Calculated results with some random noise added

Formula & Symmetry & System & Functional & Remark & Result \\
\hline
diamond cubic Si & Fd-3m & Ga_Si substitutional defect directly beside a vacancy on the Si sublattice & approximate HSE06 & - & E_B (neutral) 1.64 eV \\
bixbyite Sc2O3 & - & interstitial H atoms [-1] & approximate r2SCAN & - & long-range migration barrier (in all three dimensions) 1.12 eV \\
monoclinic HfO2 & - & interstitial As atom in the +3 charge state & approximate HSE06 & - & diffusion barrier (along [1 0 1]) 3.44 eV \\
monoclinic ZrO2 & P21/c & nearest-neighbour configuration of one Nb atom in place of a host Zr atom and a single Y atom replacing Zr & approximate HSE06 & - & binding energy (positive if they attract) (Nb_Zr(-1) + Y_Zr(-1) → Nb_Zr–Y_Zr(-2)) 0.04 eV \\
wurtzite AlN & - & interstitial In atoms [+1] & approximate HSE06 & r2SCAN's barrier changed by +0.47 eV from the smaller supercell to the larger, so it may not be converged in the cell's size & kinetic barrier to long-range diffusion (within the (0 0 1) plane) 0.72 eV \\
AlAs & F-43m & interstitial Be diffusion, zinc-blende, charge +2 & approximate r2SCAN & - & diffusion barrier (in all three dimensions) 1.17 eV \\
Hf0.5Zr0.5O2 in hafnia's polar orthorhombic form, with Hf and Zr in alternate (001) planes & - & W-on-Hf substitution next to the Si-on-Hf substitution & approximate HSE06 & - & binding energy for E_F pinned at mid-gap 1.03 eV \\
HfSiO4 & I41/amd & 1NN complex of a vacancy on the Hf sublattice with Ti occupying one Hf site & approximate HSE06 & - & binding energy for Ti_Hf(0) + v_Hf(0) → Ti_Hf–v_Hf(0) 0.02 eV \\
beta-Ga2O3 & C2/m & substitutional F on the O sublattice next to N on the O site & approximate HSE06 & - & binding energy (positive if they attract) (F_O(+1) + N_O(+1) → F_O–N_O(+2)) -0.81 eV \\
Y3Al5O12 & Ia-3d & interstitial Zr diffusion, garnet, charge +4 & approximate r2SCAN & In r2SCAN a form with the displaced host atom further from the guest, or the host further rearranged, lies up to 0.2 eV below the lowest compact form & migration energy (in all three dimensions) 2.08 eV \\
SnO & P4/nmm & Ge interstitial, q = +2, tetragonal & approximate r2SCAN & - & activation energy for migration (within the (0 0 1) plane) 0.95 eV \\
α-Al2O3 & - & C on O's site next to a vacancy of O & approximate HSE06 & the host may rearrange around C_O–v_O(-2) & stabilization energy of the pair in C_O(-2) + v_O(0) → C_O–v_O(-2) 0.61 eV \\
fluorite CaF2 & - & Al_i [+3] & approximate r2SCAN & 2 of the search's elastic bands or relaxations gave no result, which could hide a lower path & long-range migration barrier (in all three dimensions) 1.54 eV \\
zinc-blende GaP & - & complex of magnesium in place of one gallium atom and a missing gallium atom & approximate HSE06 & Mg_Ga–v_Ga can rearrange into a lower defect & transition level above valence band (-3/-4) 2.28 eV \\
4H-SiC & P63mc & first-neighbour pair formed by P at a site normally held by C and substitutional P on the Si site & approximate HSE06 & - & binding energy, neutral complex from neutral partners 1.18 eV \\
A-type La2O3 & - & substitutional Al on the La site next to a vacancy on the La sublattice & approximate HSE06 & Al_La–v_La can rearrange into a lower defect & binding energy (positive if they attract) (Al_La(0) + v_La(-3) → Al_La–v_La(-3)) 0.37 eV \\
sinoite (Si2N2O) & - & B occupying one Si site paired with N on the O sublattice at nearest-neighbour distance & approximate HSE06 & - & thermodynamic charge transition level (0/-1) from the valence band 2.51 eV \\
zinc-blende InP & F-43m & single Mg atom replacing In as a nearest neighbour of a vacancy left by a missing P atom & approximate HSE06 & - & complex binding energy for total charge 0 0.49 eV \\
SiGe, ordered as zinc blende (the real alloy is random) & - & interstitial Li atoms with charge +1 & approximate r2SCAN & - & energy barrier for diffusion (excluding formation) (in all three dimensions) 0.53 eV \\
2H-WS2 & - & W vacancy and a single O atom replacing S on neighbouring sites & approximate HSE06 & - & binding energy with pair and constituents neutral 0.26 eV \\
2H-MoS2 & P63/mmc & H_i defect and a single N atom replacing S on neighbouring sites & approximate HSE06 & - & energy gain upon N_S(-1) + H_i(+1) → N_S–H_i(0) 3.04 eV \\
bixbyite In2O3 & Ia-3 & C on O's site next to a vacancy of O & approximate HSE06 & - & defect-pair binding energy for C_O(+2) + v_O(+1) + 3 e⁻ → C_O–v_O(0) 1.62 eV \\
LaAlO3 & - & mobile interstitial Pd, q = 0, rhombohedral & approximate r2SCAN & - & migration barrier (in all three dimensions) 0.79 eV \\
zinc-blende GaAs & - & S_As-H_i complex & approximate HSE06 & - & neutral complex dissociation energy 1.87 eV \\